Values estimated by a neural network for real and hypothetical materials

[ML-r2SCAN+rVV10] ErCl2 (space group P63/mmc), neutral Cl vacancy, Cl-rich: E_form = 4.91 eV
[ML-DFT-r2SCAN] Ra2LuPaO6 (space group Fm-3m): ion-clamped dielectric constant = 4.15
[ML-r2SCAN with HSE06 band edges] TiSi2 on diamond(111) (remark: this method failed a lab check): barrier height ΦBn = 3.97 eV
[ML-DFT-HSE06] amorphous Sc50Si40La10 oxynitride with 18% N (remark: a learned potential made the glass): predicted gap with tail states = 4.44 eV
[ML-DFT-r2SCAN] (10-14) Sr4Li3Si5 surface (space group P-6m2): surface formation energy = 0.77 J m⁻²
[ML-DFT-r2SCAN] Sc2SnS5 (space group Imm2), neutral S vacancy, S-rich: E_form = 1.26 eV
[ML-DFT-HSE06] C9H13Cl3N2O (space group P-1): predicted E_gap = 4.14 eV
[ML-DFT-PBEsol] Eu3Pd2 (space group R-3), (3-2-12) surface: electron work function = 2.83 eV
[ML-r2SCAN+rVV10] Sr24H44N2O4 (space group P-1): enthalpy of formation = -0.84 eV/atom
[ML-DFT-r2SCAN] ScTa6Ge (space group Pmma): shear modulus = 63 GPa
[ML-r2SCAN+rVV10] P42/mnm MgF2(100) on P-31m InSiTe3(0001) (remark: this method failed a lab check): work per unit area to separate the interface into two free surfaces = 0.19 J m⁻²
[ML-r2SCAN+U] RaMgO2(O2) (space group P-1), (1 0 1)-oriented surface: ionization energy = 4.15 eV